Crystal & Method & n-SBH [eV] \\
\hline
Hf(0001)/LaAlO₃(112̄0) interface & ML-r2SCAN+rVV10 with HSE06 band edges & 0.96 \\
Pt3Sn(111) on CaO(110) (rock salt structure) & ML-r2SCAN+rVV10 with HSE06 band edges & 2.53 \\